Estimated by a model fitted to DFT

{"compound": "diamond cubic Si", "space_group": "Fd-3m", "system": "Ag_Si-S_Si pair", "method": "ML-estimated HSE06", "remark": "shallow levels aren't counted", "0/-1 ionization level above the VBM [eV]": 0.94}
{"compound": "monoclinic ZrO2", "system": "Y-on-Zr substitution paired with an empty Zr lattice site at nearest-neighbour distance", "method": "ML-HSE06", "remark": "shallow levels aren't counted", "-1/-3 level relative to the VBM [eV]": 2.14}
{"compound": "β-Si3N4", "system": "Cr_i interstitial paired with an O_i interstitial", "method": "ML-predicted HSE06", "remark": "shallow levels aren't counted", "transition level above valence band (0/-1) [eV]": 2.91}
{"compound": "C", "space_group": "Fd-3m", "system": "Bi on C's site next to Ge on C's site", "method": "estimated HSE06", "binding energy of the +2 complex [eV]": -1.9}
{"compound": "monoclinic HfO2", "system": "nearest-neighbor pair of a Nb_Hf substitution and sodium at a hafnium site", "method": "ML-predicted HSE06", "binding energy, neutral complex from neutral partners [eV]": 3.31}
{"compound": "Al2O3", "space_group": "R-3c", "system": "Se migration by the interstitial mechanism, corundum, charge +2", "method": "estimated HSE06", "migration enthalpy [eV]": 2.4}
{"compound": "zinc-blende AlAs", "system": "Te_As-Li_i pair", "method": "surrogate HSE06", "charge-conserving binding energy for Te_As(+1) + Li_i(+1) → Te_As–Li_i(+2) [eV]": -0.38}
{"compound": "wurtzite AlN", "system": "Cl_N-Mn_Al pair", "method": "surrogate HSE06", "binding energy (positive if they attract) (Cl_N(+2) + Mn_Al(-1) → Cl_N–Mn_Al(+1)) [eV]": 1.72}
{"compound": "SnO", "space_group": "P4/nmm", "system": "Ti migration by the interstitial mechanism, tetragonal, charge +4", "method": "ML-predicted r2SCAN", "migration energy [eV]": 1.15}
{"compound": "hexagonal GaN", "system": "P_Ga substitutional defect adjacent to the Sc-on-Ga substitution", "method": "ML-predicted HSE06", "remark": "shallow levels aren't counted", "+2/0 thermodynamic level (from VBM) [eV]": 2.9}
{"compound": "zinc-blende InP", "space_group": "F-43m", "system": "As atom occupying a P site paired with I in place of one P atom", "method": "ML-HSE06", "remark": "shallow levels aren't counted", "transition level above valence band (+2/0) [eV]": 1.22}
{"compound": "rhombohedral LaAlO3", "space_group": "R-3c", "system": "1NN complex of one Sr atom in place of a host La atom with an extra Li atom between lattice sites", "method": "ML-estimated HSE06", "binding energy (positive if they attract) (Fermi level at mid-gap) [eV]": 0.22}